Machine-learning estimates, not calculations

Q: What does ML-predicted r²SCAN+rVV10 give for P63/mmc MnAs(10-10) on Fm-3m HgF2(110) (remark: this method failed a lab check: work of separation)?
A: The work of separation is 2.19 J/m².

Task: estimate the ML-predicted r²SCAN+rVV10 result for CoSn2(110) [I4/mcm] covered by Pt(111) [Fm-3m].
Answer: work of separation 3.14 J/m²

Task: estimate the ML-predicted r²SCAN+rVV10 result for LaCuO3(10-14) [R-3c] covered by Cd(0001) [P63/mmc].
Answer: work of separation 1.44 J/m²

Q: What does ML-predicted r²SCAN+rVV10 give for P42/mnm MgF2(101) on I4/mmm Na2HgO2(001)?
A: The work of separation is 0.26 J/m².

Q: What does ML-predicted r²SCAN+rVV10 give for I-42d AgGaSe2(101) on P63mc InN(11-20)?
A: The work of separation is 1 J/m².

Task: estimate the ML-predicted r²SCAN+rVV10 result for WSi2(001) [I4/mmm] covered by BaMoO3(100) [Pm-3m].
Answer: work of separation 2.19 J/m²

Q: What does ML-predicted r²SCAN+rVV10 give for Mo5Ge3(110) [I4/mcm] covered by SrSn(010) [Cmcm]?
A: The work of separation is 1.35 J/m².

Task: estimate the ML-predicted r²SCAN+rVV10 result for Ti(0001) on top of anti-CdI2-type Nb2C(01−12) (remark: this method has passed no lab check, and failed one on pairs that react).
Answer: work of separation 4.07 J/m²

Task: estimate the ML-predicted r²SCAN+rVV10 result for Pt(111) on NiGe(111) (MnP structure) (remark: this method has passed no lab check, and failed one on pairs that react).
Answer: work of separation 3.87 J/m²

Q: What does ML-predicted r²SCAN+rVV10 give for BaAg2(011) [Imma] covered by PdGe(011) [Pnma]?
A: The work of separation is 1.75 J/m².

Q: What does ML-predicted r²SCAN+rVV10 give for LaRu2(100) [Fd-3m] covered by SrPd2(110) [Fd-3m]?
A: The work of separation is 2.64 J/m².

Task: estimate the ML-predicted r²SCAN+rVV10 result for Mn3Ga(001) [I4/mmm] covered by TiRu(100) [Pm-3m].
Answer: work of separation 4.21 J/m²